Estimates, from a fitted model

The ML-estimated Young's modulus of Hf0.52Nb0.48B2, for what it's worth, is 551 GPa. The ML-estimated Young's modulus of Os10.09Co2.91, for what it's worth, is 532 GPa. The ML-estimated Young's modulus of SrC4BrN4, for what it's worth, is 17.3 GPa.